formula & space group & system & method & remark & result \\
\hline
TaSn$_2$–N-terminated diamond(001) interface & - & - & ML-r2SCAN with HSE06 band edges & this method failed a lab check & Schottky barrier Φ$_n$ 3.37 eV \\
BiMnO(NbO$_4$) & P$\bar{1}$ & - & ML-r2SCAN+U and HSE06 & - & total (electronic + ionic) dielectric constant 15.7 \\
Pm$\bar{3}$m NdZn(100)/P$\bar{4}$m2 AlGaAs$_2$(100) [zincblende (110)], fit 4 & - & - & ML-r2SCAN+rVV10 with HSE06 band edges & this method failed a lab check; 4f levels left out & Schottky barrier Φ$_n$ 0.81 eV \\
Y$_5$Ta$_2$Si$_7$Ge$_2$ & P2$_1$/m & - & ML-r²SCAN & - & estimated energy band gap 0.00 eV \\
CaGd$_2$Cu$_6$B$_4$O$_{16}$ & P$\bar{1}$ & - & ML-r2SCAN and HSE06 & - & ε$_{inf}$ 3.66 \\
Zn$_2$BPN$_4$ & Pc & at 300 K & ML-r²SCAN & - & isotope-pure lattice thermal conductivity (LTC) 31.4 W/(m K) \\
Sb(01$\bar{1}$2)/WS$_2$ monolayer & - & - & ML-r2SCAN+rVV10 & - & unrelaxed work of separation W$_{sep}$ 0.35 J/m2 \\
Ca$_9$Bi$_2$Te$_6$ & Cmc2$_1$ & - & ML-r2SCAN+rVV10 & - & ΔH$_f$ -1.62 eV per atom \\
Ba$_3$C$_2$O$_7$ & I4/mmm & - & ML-r2SCANh & - & ΔH$_f$ -2.49 eV per atom \\
melt-quenched amorphous Si-B-O-N (cation ratio Si:B = 87:13, N/(N+O) = 0.29) & - & - & ML-r2SCAN+rVV10 & a learned potential made the glass & formation energy per atom (E$_{form}$) -2.27 eV per atom \\
TlRb$_2$SbCl$_6$ & R3 & - & ML-r2SCAN+rVV10 & - & ΔH$_f$ -1.60 eV per atom \\
Sc$_3$Ge$_3$As$_2$Se$_4$ & C2/c & - & ML-r2SCAN+rVV10 & - & estimated energy band gap 0.00 eV \\
HfSiS/WSSe monolayer (S side down) & - & - & ML-r2SCAN+rVV10 & - & unrelaxed work of separation W$_{sep}$ 0.29 J/m2 \\
Mn$_2$MoPd$_3$O$_{12}$ & Pna2$_1$ & - & ML-r2SCAN+U & without LO-TO splitting & highest optical phonon frequency at Γ 799 cm^-1 \\
Zr$_4$Ti$_3$Si$_9$Te$_3$N & P1 & - & ML-r²SCAN & - & elastic shear modulus 74 GPa \\
Ba2(O2)F2 & C2/m & (20-1) surface, from the bulk band edges & ML-r²SCAN & - & ionization potential 4.71 eV \\
ThZrO$_4$ & I4$_1$/amd & - & ML-r²SCAN & - & effective hole mass 1.77 m₀ \\
Li$_2$CdGe$_4$Te$_9$S & P$\bar{1}$ & - & ML-r2SCAN+rVV10 & - & electron band mass 0.55 m₀ \\
Ag$_3$TaSe$_2$S$_2$ & Cmm2 & at 300 K & ML-r2SCAN+rVV10 & - & isotope-pure lattice thermal conductivity (LTC) 1.50 W/(m K) \\
ZrNi$_2$P$_2$ & P$\bar{3}$m1 & - & ML-r²SCAN & - & elastic shear modulus 76 GPa \\
Au alloyed with Y (T = 650 K) & - & - & ML-r²SCAN & - & grain boundary segregation free energy -0.42 eV \\
LiSn3IrSe6S2 & P1 & - & ML-r²SCAN & - & electron band mass 0.46 m₀ \\
melt-quenched amorphous P–Se–S (8 at.% P, 49 at.% Se and 43 at.% S) & - & - & ML-r2SCAN+rVV10 & a learned potential made the glass & Young's modulus of elasticity 10.8 GPa \\
Ni(001) on Al-terminated Ta$_2$AlC(0001) & - & - & ML-r2SCAN+rVV10 & this method failed a lab check & W$_{sep}$ 4.75 J/m2 \\
ordered Mg$_{0.25}$Cd$_{0.75}$S & P$\bar{4}$3m & S$_{Cd}$ & ML-r2SCAN+rVV10 with HSE06 band edges & further charges may be stable & (0/+) donor level above the valence band 0.88 eV \\
LiCu$_3$ZrSe$_4$(1 0 0) surface & P$\bar{4}$3m & - & ML-r2SCAN+rVV10 & - & ionization potential 4.54 eV \\
Ca$_6$YS$_8$ & Fm$\bar{3}$m & - & ML-r²SCAN & - & plasma frequency 1.45 eV \\
Sr$_7$MgBe$_{13}$As$_{14}$ & P3 & Va$_{Be}$ & ML-HSE & further charges may be stable & (-/0) acceptor level above the valence band 0.03 eV \\
Sc$_3$Si on top of amorphous Al$_2$O$_3$ & - & - & ML-r²SCAN & a learned potential made the glass; this method failed a lab check & effective work function 3.41 eV \\
barium dichloride (BaCl$_2$) & Pnma & - & ML-r2SCAN+rVV10 and HSE06 & - & ε$_{inf}$ 3.06 \\
Ta alloyed with Cr (T = 850 K) & - & - & ML-r²SCAN & - & grain boundary segregation free energy -0.61 eV \\
CuAu(101) on Ni$_2$B(101) & - & - & ML-r2SCAN+rVV10 & this method failed a lab check & W$_{sep}$ 3.23 J/m2 \\